Surrogate-model predictions for possibly hypothetical materials:

ML-DFT-HSE06 predicts that triclinic C15H18N2O2S [P-1] has a predicted band-gap energy of 3.9 eV.

ML-r²SCAN+rVV10 predicts that I4/mmm Sr2ZnN2(001) on C2/c BiVO4(010) (remark: this method failed a lab check) has a work per unit area to separate the interface into two free surfaces of 1.1 J/m2.

ML-RPBE predicts that a (0001) slab of trigonal TiFe3Al2 [P-3m1] has a DFT-RPBE NH adsorption energy of -0.6 eV.

ML-r²SCAN+rVV10 gives melt-quenched amorphous Si0.08Te0.83Se0.09 (remark: a learned potential made the glass) a ΔE_f of 0.1 eV atom⁻¹.

ML-r²SCAN+rVV10 gives ML PtSe2/RuAl(110) an unrelaxed separation energy per unit area of 1.8 J/m2.

ML-r²SCAN+rVV10 gives monoclinic RbCaAsS4 [P21/m] a CBM effective mass of 0.9 m_0.

ML-DFT-HSE06 gives Si at the Hf position in orthorhombic Y2HfS5 [Pnma] (remark: further charges may be stable) an acceptor ionization energy (0/-1) of 2.0 eV.

ML-r²SCAN+U+rVV10 gives monoclinic zinc iodate [P21/m] a bulk elastic modulus of 46 GPa.

ML-DFT-r2SCAN gives a (001) slab of monoclinic ScZr3N4 [C2/m] a WF of 2.9 eV.

ML-r²SCAN+rVV10 with HSE06 band edges predicts that CoSn2(110) on top of InAs(110) (remark: this method failed a lab check) has a φ_Bn of -0.3 eV.

ML-DFT-r2SCAN gives triclinic ordered Zr0.75Ti0.25O2 [P-1] (remark: without LO-TO splitting) a highest phonon wavenumber at q = 0 (without LO–TO splitting) of 780 cm⁻¹.

ML-DFT-r2SCAN gives the Ti3Ir/c-BN(110) contact an interface energy of 2.3 J/m2.

ML-r²SCAN+U predicts that trigonal SrTiPuO6 [P-31c] has a hole effective mass of 8 m_0.

ML-DD-RSH-CAM predicts that C at the Bi position in monoclinic Ca6Bi2AsP [P21/c] (remark: further charges may be stable) has an acceptor ionization energy (0/-1) of 1.0 eV.

ML-r²SCAN+U and HSE06 gives orthorhombic Rb2ZnO3 [Cmce] a static dielectric constant of 7.

ML-r²SCAN+rVV10 gives a (011) slab of triclinic CoSeO4·5H2O [P-1] a valence band maximum below the vacuum level of 5.6 eV.